Properties predicted by machine learning for possibly hypothetical materials.

film of rhombohedral KNdS<sub>2</sub>(10-14) on monoclinic ScNbO<sub>4</sub>(110) | ML-r2SCAN+rVV10 with HSE06 band edges (remark: 4f levels left out) | E<sub>v</sub>(film) - E<sub>v</sub>(substrate) 2.4 eV
film of rhombohedral KLaS<sub>2</sub>(10-14) on tetragonal Sr<sub>4</sub>As<sub>2</sub>O(001) | ML-r2SCAN+rVV10 with HSE06 band edges | E<sub>v</sub>(film) - E<sub>v</sub>(substrate) -1.8 eV
film of cubic Rb<sub>2</sub>S(111) on SiC(110) [F-43m] | ML-r2SCAN+rVV10 with HSE06 band edges | E<sub>v</sub>(film) - E<sub>v</sub>(substrate) 1.0 eV
film of trigonal HfS<sub>2</sub>(0001) on cubic GaAs(110) | ML-r2SCAN+rVV10 with HSE06 band edges | E<sub>v</sub>(film) - E<sub>v</sub>(substrate) -1.5 eV
film of orthorhombic GdAlO<sub>3</sub>(110) on hexagonal MoSe<sub>2</sub>(0001), coincidence cell 2 | ML-r2SCAN+rVV10 with HSE06 band edges (remark: 4f levels left out) | E<sub>v</sub>(film) - E<sub>v</sub>(substrate) -2.1 eV
film of rhombohedral MoS<sub>2</sub>(0001) on monoclinic In<sub>2</sub>Ge<sub>2</sub>O<sub>7</sub>(010) | ML-r2SCAN+rVV10 with HSE06 band edges | E<sub>v</sub>(film) - E<sub>v</sub>(substrate) 1.9 eV
film of tetragonal PtS(110) on cubic Na<sub>2</sub>Se(110), coincidence cell 2 | ML-r2SCAN+rVV10 with HSE06 band edges | E<sub>v</sub>(film) - E<sub>v</sub>(substrate) 1.1 eV
film of cubic BaS(100) on tetragonal BaSrTi<sub>2</sub>O<sub>6</sub>(110) [perovskite (100)] | ML-r2SCAN+rVV10 with HSE06 band edges | E<sub>v</sub>(film) - E<sub>v</sub>(substrate) 1.6 eV